# Properties predicted by machine learning for materials that may not exist (not simulated directly)

Q: What does ML-r²SCAN, from the Fermi surface give for NiFe2Al3 (space group Pmma)?
A: The mean plasma frequency is 2.73 eV.

Task: estimate the ML-r²SCAN result for Sr2Li5Ca2Ti7H4O24 (space group P1) (remark: without LO-TO splitting).
Answer: top zone-centre optical mode 3194 cm-1

Task: estimate the ML-r²SCAN result for the (011) surface of In4SnO7 (space group Pmn21) (from the bulk band edges).
Answer: ionization potential (IP) 5.98 eV

Q: What does ML-r²SCAN+rVV10 give for Ho6NpO12 (space group R-3)?
A: The elastic shear modulus is 71 GPa.

Q: What does ML-r²SCAN+rVV10 give for amorphous La51Hf49 oxide (remark: a learned potential made the glass)?
A: The Young modulus is 103 GPa.

Q: What does ML-r²SCAN give for Mg2GaSi (space group P21/m)?
A: The ΔHf is -0.11 eV atom⁻¹.

Task: estimate the ML-r²SCAN result for the (0001) surface of Rh3Ge2 (space group P-3m1).
Answer: WF 4.67 eV

Task: estimate the ML-r²SCAN result for Gd12TiO20 (space group I23).
Answer: bulk elastic modulus 126 GPa

Q: What does ML-r²SCAN+rVV10 give for non-crystalline 48.4Al2O3·38.7HfO2·12.9Nb2O5 (remark: a learned potential made the glass)?
A: The E_form is -3.29 eV atom⁻¹.

Q: What does ML-r²SCAN give for Ce3SiO8 (space group P3221)?
A: The average linear thermal expansion coefficient at 300 K is 7.6 ppm/K.

Q: What does ML-r²SCAN+rVV10 give for non-crystalline 65Al2O3·35P2O5 (remark: a learned potential made the glass)?
A: The E_form is -2.91 eV atom⁻¹.

Task: estimate the ML-r²SCAN+rVV10 result for B9H11O3Br (space group P1).
Answer: electron band mass 3.9 mₑ

Q: What does ML-r²SCAN give for Al2ZrO5 (space group P-1)?
A: The electronic contribution to the dielectric constant is 3.76.

Task: estimate the ML-HSE06 result for CaPbHf2(BO3)4 (space group P-1).
Answer: estimated E_gap 5.80 eV

Q: What does ML-r²SCAN give for the Pu–Y antisite pair in Y2Cu(SO4)2(PuO3)2 (space group P-1) (charge: 0)?
A: The swap energy ΔE_swap for two nearby atoms is 0.85 eV.

Q: What does ML-r²SCAN give for a neutral vacant O site (VO) in CsZr2OTe2 (space group P4/mmm) (O-rich regime)?
A: The defect formation enthalpy ΔHf is 6.20 eV.

Q: What does ML-DD-r²SCANH with spin-orbit coupling give for ZnHfN2 (space group R-3m)?
A: The estimated E_gap is 2.84 eV.

Q: What does ML-r²SCAN give for NiPd3Ge4 (space group Pm)?
A: The plasma frequency ωp is 4.81 eV.

Q: What does ML-r²SCAN give for KCaVO4 (space group Cmcm)?
A: The hole effective mass is 2.95 mₑ.

Q: What does ML-r²SCAN+D3 give for non-crystalline Si17Te83 (remark: a learned potential made the glass)?
A: The estimated band gap Eg excluding band-tail states is 1.06 eV.

Q: What does ML-r²SCAN give for CdAuF5 (space group P-1)?
A: The isotropic average of the lattice thermal conductivity tensor at 300 K without isotopic disorder (phonon Boltzmann equation, r2SCAN meta-GGA) is 1.63 W/m·K.

Task: estimate the ML-r²SCAN result for RbBa3O2 (space group P-1).
Answer: bulk elastic modulus 10.2 GPa

Task: estimate the ML-r²SCANh result for Zn3ZrTi2N6 (space group Cmc21) (remark: without LO-TO splitting).
Answer: top zone-centre optical mode 778 cm-1

Task: estimate the ML-HSE06 result for amorphous Si48La36Sc12Ti4 oxynitride with 31% N (remark: a learned potential made the glass).
Answer: estimated electronic band gap taking tail states into account 3.91 eV

Q: What does ML-r²SCAN give for K3NpTe4(Te2) (space group P21/c)?
A: The bulk elastic modulus is 16.6 GPa.

Task: estimate the ML-r²SCAN+rVV10 result for non-crystalline 49.7SnO2·37.3WO3·13In2O3 (remark: a learned potential made the glass).
Answer: mass density 6.57 g/cm³

Task: estimate the ML-r²SCAN+rVV10 with HSE06 band edges result for monolayer WSe2 on Ni(100) (remark: this method failed a lab check).
Answer: electron barrier height 0.84 eV

Q: What does ML-r²SCAN with HSE06's shift give for non-crystalline 35.2In2O3·42.3WO3·16.9GeO2·5.6Al2O3 (remark: a learned potential made the glass; this method failed a lab check)?
A: The estimated Eg (Tauc) is 3.89 eV.

Q: What does ML-r²SCAN give for SrCrCuAs2 (space group I-4m2)?
A: The bulk elastic modulus is 60 GPa.

Q: What does ML-r²SCAN+rVV10 give for orthorhombic Nb2B3(010) deposited on hexagonal Ti2AlC(0001), lattice match 2 (remark: this method failed a lab check)?
A: The separation work is 4.38 J m-2.

Task: estimate the ML model of a dielectric-dependent hybrid + spin-orbit coupling result for β-Ga1.5Al0.5O3/β-Ga0.75Al1.25O3, strained to β-Lu2O3 (001) (remark: this method failed a lab check).
Answer: valence band step from β-Al1.25Ga0.75O3 to β-Al0.5Ga1.5O3 0.24 eV

Q: What does ML-r²SCAN give for Cs2KNpO5 (space group Immm)?
A: The estimated E_gap is 1.28 eV.